- SnAsPO7 [P-1]: ML-r2SCAN shifted to the HSE06 gap static index of refraction (electronic only) 1.68
- K3InBr6 [P2_1/c]: ML-r2SCAN+rVV10 shifted to the HSE06 gap static index of refraction (electronic only) 1.76
- Be2Cr6SnSe13 [Pnma]: ML-r2SCAN+rVV10 shifted to the HSE06 gap static index of refraction (electronic only) 3.38
- BaZnCl4 [Pnna]: ML-r2SCAN+rVV10 shifted to the HSE06 gap static index of refraction (electronic only) 1.72
- Ba2OF7 [I4_1/a]: ML-r2SCAN+U+rVV10 shifted to the HSE06 gap static index of refraction (electronic only) 1.77
- NaTl2Cu2AuF12 [P1]: ML-r2SCAN shifted to the HSE06 gap static index of refraction (electronic only) 1.81
- Cs3LaCe2In2GeSe8 [C2/m]: ML-r2SCAN+rVV10 shifted to the HSE06 gap static index of refraction (electronic only) 2.47
- ordered K0.5Cs0.5CuCl2 [I222]: ML-r2SCAN shifted to the HSE06 gap with spin–orbit coupling static index of refraction (electronic only) 1.69
- BaNiWO(AsO4)2 [Pnma]: ML-r2SCAN+U shifted to the HSE06 gap static index of refraction (electronic only) 1.92
- K2Li4Fe2O5 [P4_2/mnm]: ML-r2SCAN+U shifted to the HSE06 gap static index of refraction (electronic only) 1.81
- Al2Te2Se [Cc]: ML-r2SCAN+rVV10 shifted to the HSE06 gap static index of refraction (electronic only) 2.57
- K3LaCe2Se6 [C2/m]: ML-r2SCAN+rVV10 shifted to the HSE06 gap static index of refraction (electronic only) 2.06
- InSeBr2 [C2]: ML-r2SCAN+rVV10 shifted to the HSE06 gap static index of refraction (electronic only) 2.18
- KTbSnS4 [P2_1]: ML-r2SCAN+rVV10 shifted to the HSE06 gap static index of refraction (electronic only) 2.22
- Y2SeS2 [Immm]: ML-r2SCAN+rVV10 shifted to the HSE06 gap static index of refraction (electronic only) 2.37
- PrTiNbO6 [P-31c]: ML-r2SCAN shifted to the HSE06 gap static index of refraction (electronic only) 2.13